Estimated by a model fitted to DFT

Q: What does surrogate r2SCAN+rVV10 give for P21/m TiS3(001) on C2/c LaNbO4(110)?
A: The work of separation (WoS) is 0.46 J m⁻².

Task: estimate the surrogate r2SCAN+rVV10 result for P6/mmm YbSi2(10-11) on Pbcm TlF(100) (remark: this method failed a lab check: work of separation).
Answer: work of separation (WoS) 0.41 J m⁻²